Na₁₄Fe₄O₁₃ (space group No. 14); ML-r2SCAN+U; hole mass 24.4 m_e
KBaBP₂O₈ (space group No. 15); ML-r2SCAN; hole mass 13.3 m_e